Compound, Space group, Case, Functional, Result
Ni4YSbO8, Cmmm, "(010) surface, from the bulk band edges", ML-DFT (r2SCAN), E_vac − E_VBM 5.83 eV
orthorhombic LaAuS2 (lanthanum gold sulfide), "Pnnm, No. 58", -, ML-r²SCAN and r²SCAN+rVV10, optical permittivity ε_opt 7.25